Machine-learning estimates, not calculations

formula	space group	case	theory	remark	result
InGaZnO4	P2/m	diffusing Ti interstitials in charge state +1, ordered crystalline	surrogate HSE06	-	migration barrier 1.11 eV
2H-WSe2	-	Co_i defect in the first coordination shell of the V_W defect	ML-HSE06	-	energy released by the reaction v_W(-1) + Co_i(+1) → v_W–Co_i(0) 1 eV
β-SiC	-	Al_C-O_C complex	ML-predicted HSE06	shallow levels aren't counted	+3/+2 transition level relative to the CBM (downward) 2.15 eV
Ge	Fd-3m	vacancy-assisted I on Ge sites (with V_Ge) [-1], diamond-cubic	ML-estimated r2SCAN	-	migration enthalpy 1.41 eV